# Neural-network predictions for real and hypothetical materials

formula & theory & remark & conduction band offset (second layer relative to the first layer) [eV] \\
\hline
Al$_{0.5625}$Ga$_{0.4375}$As$_{0.625}$P$_{0.0625}$Sb$_{0.3125}$/Hg$_{0.125}$Mg$_{0.875}$S$_{0.125}$Se$_{0.875}$ heterojunction, pseudomorphic on Hg$_{0.4375}$Cd$_{0.5625}$S(110) & ML-HSE06+SOC & this method failed a lab check & -0.35 \\